Machine-learning estimates for possibly hypothetical materials:

ML-r2SCAN run on BaAg2Pt [R3m, #160] finished: 33 component of the elastic stiffness tensor in Voigt notation = 76 GPa
ML-r²SCAN+rVV10 run on C6H7NAt [Pc] finished: 33 component of the elastic stiffness tensor in Voigt notation = 17 GPa
ML-r2SCAN run on Th4V2Si3Ge3 [P4/mmm] finished: 33 component of the elastic stiffness tensor in Voigt notation = 180 GPa
ML-r²SCAN+rVV10 run on NaMgAs [P-6m2, #187] finished: 33 component of the elastic stiffness tensor in Voigt notation = 63 GPa
ML-r2SCAN run on Sr2Rh3Ir [R-3m, #166] finished: 33 component of the elastic stiffness tensor in Voigt notation = 200 GPa
ML-r2SCAN run on Zn3Ni2 [P42/mnm] finished: 33 component of the elastic stiffness tensor in Voigt notation = 208 GPa
ML-r2SCAN run on Gd6AgCr5 [Cmmm, #65] finished: 33 component of the elastic stiffness tensor in Voigt notation = 86 GPa
ML-r2SCAN run on GeSF6 [P21/c] finished: 33 component of the elastic stiffness tensor in Voigt notation = 29 GPa
ML-r2SCAN run on MnCo2AlC [P4/mmm, #123] finished: 33 component of the elastic stiffness tensor in Voigt notation = 375 GPa
ML-r2SCAN run on Ir2VSi [P4/mmm, #123] finished: 33 component of the elastic stiffness tensor in Voigt notation = 450 GPa
ML-r2SCAN run on Ag4Ce3InS8 [R-3m, #166] finished: 33 component of the elastic stiffness tensor in Voigt notation = 95 GPa
ML-r2SCAN run on Ca2Mn4Al3Sn [Pmm2] finished: 33 component of the elastic stiffness tensor in Voigt notation = 111 GPa
ML-r²SCAN+rVV10 run on BiAu3C10I4N2 [P21/c, #14] finished: 33 component of the elastic stiffness tensor in Voigt notation = 68 GPa
ML-r2SCAN run on In2Pd3Sn2 [R3m, #160] finished: 33 component of the elastic stiffness tensor in Voigt notation = 147 GPa
ML-r2SCAN run on Mg2IrPd [P4/mmm, #123] finished: 33 component of the elastic stiffness tensor in Voigt notation = 177 GPa
ML-r²SCAN+rVV10 run on ZrP2H6C6S3N2 [P-1, #2] finished: 33 component of the elastic stiffness tensor in Voigt notation = 30 GPa
ML-r2SCAN run on SrSe2 [I4/mcm, #140] finished: 33 component of the elastic stiffness tensor in Voigt notation = 76 GPa
ML-r2SCAN run on V11CrGa8 [P2/m, #10] finished: 33 component of the elastic stiffness tensor in Voigt notation = 252 GPa
ML-r²SCAN+U run on CsNiPdF5 [Imma, #74] finished: 33 component of the elastic stiffness tensor in Voigt notation = 73 GPa
ML-r2SCAN run on ErCoGe3 [Cmmm, #65] finished: 33 component of the elastic stiffness tensor in Voigt notation = 201 GPa
ML-r2SCAN run on Y4V2O [R-3, #148] finished: 33 component of the elastic stiffness tensor in Voigt notation = 107 GPa
ML-r²SCAN+rVV10 run on C10H10N4OSe [P-1, #2] finished: 33 component of the elastic stiffness tensor in Voigt notation = 24 GPa
ML-r2SCAN run on Ca3Ag2Ti3O14 [C2/m, #12] finished: 33 component of the elastic stiffness tensor in Voigt notation = 163 GPa
ML-r2SCAN run on Y2MgGa4PtI2 [C2/m, #12] finished: 33 component of the elastic stiffness tensor in Voigt notation = 78 GPa
ML-r2SCAN run on La2Mg2Ru [C2/c, #15] finished: 33 component of the elastic stiffness tensor in Voigt notation = 73 GPa
ML-r2SCAN run on Mg3Co2GeP2Ir2 [P4/mmm, #123] finished: 33 component of the elastic stiffness tensor in Voigt notation = 226 GPa
ML-r2SCAN run on NbVNP [P-3m1] finished: 33 component of the elastic stiffness tensor in Voigt notation = 396 GPa
ML-r2SCAN run on SrZn3TiN4 [Cm] finished: 33 component of the elastic stiffness tensor in Voigt notation = 220 GPa
ML-r2SCAN run on GaRhIrBi [I-4m2, #119] finished: 33 component of the elastic stiffness tensor in Voigt notation = 188 GPa
ML-r2SCAN run on La2CoNi [Amm2, #38] finished: 33 component of the elastic stiffness tensor in Voigt notation = 62 GPa
ML-r2SCAN run on Ta2Fe3Ru [P63/mmc, #194] finished: 33 component of the elastic stiffness tensor in Voigt notation = 354 GPa
ML-r2SCAN run on LaYAlZn3Pd4 [Cmmm] finished: 33 component of the elastic stiffness tensor in Voigt notation = 147 GPa